At the ML-r2SCAN level, a Pd₃Cd electrode on amorphous Al₂O₃ (remark: a learned potential made the glass) shows an unrelaxed interfacial separation energy per unit area of 0.96 J/m^2.
At the ML-r2SCAN level, a crystalline WSc electrode on amorphous Al₂O₃ (remark: a learned potential made the glass) shows an unrelaxed interfacial separation energy per unit area of 4.27 J/m^2.
At the ML-r2SCAN level, a Pd₃V electrode on amorphous Al₂O₃ (remark: a learned potential made the glass) shows an unrelaxed interfacial separation energy per unit area of 1.26 J/m^2.
At the ML-r2SCAN level, Mn3Mo on amorphous ZrO2 (remark: a learned potential made the glass) shows an unrelaxed interfacial separation energy per unit area of 2.94 J/m^2.